ML estimates (not first-principles results).

ML-r2SCAN with HSE06's shift run on melt-quenched amorphous LaScOxNy (La:Sc = 94:6, O:N = 83:17) (remark: a learned potential made the glass; this method failed a lab check) finished: estimated Tauc gap = 3.1 eV
ML-r2SCAN with HSE06's shift run on melt-quenched amorphous Mg0.42Al0.4Si0.18O1.38 (remark: a learned potential made the glass; this method failed a lab check) finished: estimated Tauc gap = 5.3 eV
ML-r2SCAN with HSE06's shift run on melt-quenched amorphous Si0.65Y0.25Sr0.1O1.775 (remark: a learned potential made the glass; this method failed a lab check) finished: estimated Tauc gap = 6.5 eV
ML-r2SCAN with HSE06's shift run on amorphous Si60Zn24Sr16 oxynitride with 39% N (remark: a learned potential made the glass; this method failed a lab check) finished: estimated Tauc gap = 4.3 eV
ML-r2SCAN with HSE06's shift run on melt-quenched amorphous Hf0.49Lu0.31Zr0.2O1.845 (remark: a learned potential made the glass; this method failed a lab check) finished: estimated Tauc gap = 5.3 eV
ML-r2SCAN with HSE06's shift run on melt-quenched amorphous Ge0.12Sb0.23Te0.65 (remark: a learned potential made the glass; this method failed a lab check) finished: estimated Tauc gap = 0.6 eV
ML-r2SCAN with HSE06's shift run on amorphous Sn66Cu24Zn10 oxide (remark: a learned potential made the glass; this method failed a lab check) finished: estimated Tauc gap = 2.3 eV
ML-r2SCAN with HSE06's shift run on melt-quenched amorphous Y0.78Zr0.12Ti0.1O1.61 (remark: a learned potential made the glass; this method failed a lab check) finished: estimated Tauc gap = 4.7 eV
ML-r2SCAN with HSE06's shift run on melt-quenched amorphous Sn0.48Al0.25Ge0.19Y0.08O1.835 (remark: a learned potential made the glass; this method failed a lab check) finished: estimated Tauc gap = 3.1 eV
ML-r2SCAN with HSE06's shift run on melt-quenched amorphous Mg0.36Nb0.31B0.17Ti0.16O1.71 (remark: a learned potential made the glass; this method failed a lab check) finished: estimated Tauc gap = 4.3 eV
ML-r2SCAN with HSE06's shift run on melt-quenched amorphous Ba0.31Se0.69 (remark: a learned potential made the glass; this method failed a lab check) finished: estimated Tauc gap = 2.0 eV
ML-r2SCAN with HSE06's shift run on melt-quenched amorphous Si0.57Ba0.26Zr0.17O1.74 (remark: a learned potential made the glass; this method failed a lab check) finished: estimated Tauc gap = 5.8 eV